Estimated by a model fitted to DFT

1. monoclinic HfO₂ [P2₁/c], Ti at the Hf position adjacent to Na in an interstitial position: ML-HSE06 (remark: shallow levels aren't counted) E(1+/2+) - E_VBM 0.23 eV